Estimated by a model fitted to DFT

{"formula": "monoclinic Cu₆Sn₅(001) deposited on tetragonal Pd₄Se(110)", "xc": "ML-predicted r2SCAN+rVV10", "work of separation [J/m²]": 3.2}
{"formula": "cubic Al(110) deposited on cubic AuZn(111)", "xc": "ML-predicted r2SCAN+rVV10", "work of separation [J/m²]": 2.43}
{"formula": "Ir(111) deposited on Hf-terminated SrHfO₃(101)", "xc": "ML-predicted r2SCAN+rVV10", "remark": "this method failed a lab check: a work of adhesion's change between two substrates", "work of separation [J/m²]": 1.57}
{"formula": "hexagonal Zr₅Al₃C(10-10) deposited on orthorhombic FeAl₃Si₂(001)", "xc": "ML-predicted r2SCAN+rVV10", "work of separation [J/m²]": 2.94}
{"formula": "tetragonal MgF₂(100) deposited on orthorhombic PbCl₂(101)", "xc": "ML-predicted r2SCAN+rVV10", "work of separation [J/m²]": 0.41}
{"formula": "P63/m Ti3Se4(10-10) on Pm-3m TbZn(110)", "xc": "ML-predicted r2SCAN+rVV10", "work of separation [J/m²]": 2.01}
{"formula": "hexagonal YSF(10-10) deposited on cubic BeTe(110)", "xc": "ML-predicted r2SCAN+rVV10", "work of separation [J/m²]": 0.7}
{"formula": "rhombohedral Pt₂Te₃(0001) deposited on cubic K₂PdCl₆(100)", "xc": "ML-predicted r2SCAN+rVV10", "remark": "this method failed a lab check: work of separation", "work of separation [J/m²]": 0.18}
{"formula": "hexagonal TaS₂(0001) deposited on monoclinic GdNbO₄(110)", "xc": "ML-predicted r2SCAN+rVV10", "remark": "this method failed a lab check: work of separation", "work of separation [J/m²]": 0.5}
{"formula": "cubic HfMo₂(100) deposited on hexagonal Hf₅Si₃(10-10)", "xc": "ML-predicted r2SCAN+rVV10", "work of separation [J/m²]": 4.39}
{"formula": "Fm-3m Co2FeAl(110) on P42/mnm CrO2(110)", "xc": "ML-predicted r2SCAN+rVV10", "work of separation [J/m²]": 2.06}
{"formula": "cubic AuZn(100) deposited on orthorhombic LaAsTe(001)", "xc": "ML-predicted r2SCAN+rVV10", "remark": "this method failed a lab check: work of separation", "work of separation [J/m²]": 1.38}
{"formula": "hexagonal SrPd₅(10-10) deposited on rhombohedral B₆O(10-11)", "xc": "ML-predicted r2SCAN+rVV10", "remark": "this method failed a lab check: work of separation", "work of separation [J/m²]": 3.05}
{"formula": "P63/m Si3N4(10-10) on R-3m SrCN2(01-12)", "xc": "ML-predicted r2SCAN+rVV10", "work of separation [J/m²]": 1.46}
{"formula": "tetragonal MnIr(112) deposited on cubic TbZn(100)", "xc": "ML-predicted r2SCAN+rVV10", "work of separation [J/m²]": 4.15}
{"formula": "tetragonal Dy₂O₂Te(101) deposited on hexagonal MgTe(10-10)", "xc": "ML-predicted r2SCAN+rVV10", "work of separation [J/m²]": 0.65}